A fitted model's guesses for known or invented materials

We ran ML-r2SCAN on RhNbO4 (P2/c) and found that its direction-averaged phonon thermal conductivity of the isotopically pure crystal at room temperature from the Boltzmann transport equation with r2SCAN is 15.6 W/m·K.
We ran ML-r²SCAN+rVV10 on orthorhombic LiBC7 (Pnma, no. 62) (temperature: 300) and found that its direction-averaged phonon thermal conductivity of the isotopically pure crystal at room temperature from the Boltzmann transport equation with r2SCAN is 82 W/m·K.